1. amorphous Hf36Lu34H30 oxynitride with 67% N: ML-r2SCAN with HSE06's shift (remark: a learned potential made the glass; this method failed a lab check) estimated Tauc band gap 3.10 eV
2. amorphous Si35Sb25Te40 (at.%): ML-r2SCAN with HSE06's shift (remark: a learned potential made the glass; this method failed a lab check) estimated Tauc band gap 0.72 eV
3. amorphous Al2O3–MgO–SiO2 (60 mol% Al2O3, 30.4 mol% MgO, 9.6 mol% SiO2): ML-r2SCAN with HSE06's shift (remark: a learned potential made the glass; this method failed a lab check) estimated Tauc band gap 5.35 eV
4. amorphous Ga21Ge3Te51S25 (at.%): ML-r2SCAN with HSE06's shift (remark: a learned potential made the glass; this method failed a lab check) estimated Tauc band gap 0.71 eV
5. amorphous Ge55Te10Se35 (at.%): ML-r2SCAN with HSE06's shift (remark: a learned potential made the glass; this method failed a lab check) estimated Tauc band gap 0.55 eV
6. amorphous Ta2O5–Al2O3–Nb2O5 (92 mol% Ta2O5, 6 mol% Al2O3, 2 mol% Nb2O5): ML-r2SCAN with HSE06's shift (remark: a learned potential made the glass; this method failed a lab check) estimated Tauc band gap 4.66 eV
7. amorphous SnO2–La2O3 (87 mol% SnO2, 13 mol% La2O3): ML-r2SCAN with HSE06's shift (remark: a learned potential made the glass; this method failed a lab check) estimated Tauc band gap 2.90 eV
8. amorphous Si0.81Hf0.14Ca0.05O1.62N0.22: ML-r2SCAN with HSE06's shift (remark: a learned potential made the glass; this method failed a lab check) estimated Tauc band gap 5.44 eV
9. amorphous La oxynitride with 47% N: ML-r2SCAN with HSE06's shift (remark: a learned potential made the glass; this method failed a lab check) estimated Tauc band gap 2.62 eV
10. amorphous Ta2O5–GeO2–TiO2–Nb2O5 (36.4 mol% Ta2O5, 30 mol% GeO2, 27.1 mol% TiO2, 6.4 mol% Nb2O5): ML-r2SCAN with HSE06's shift (remark: a learned potential made the glass; this method failed a lab check) estimated Tauc band gap 4.45 eV
11. amorphous SiO2–B2O3–WO3 (83.6 mol% SiO2, 5.8 mol% B2O3, 10.6 mol% WO3): ML-r2SCAN with HSE06's shift (remark: a learned potential made the glass; this method failed a lab check) estimated Tauc band gap 5.25 eV
12. amorphous Ti42Pb38Bi20 oxide: ML-r2SCAN with HSE06's shift (remark: a learned potential made the glass; this method failed a lab check) estimated Tauc band gap 3.40 eV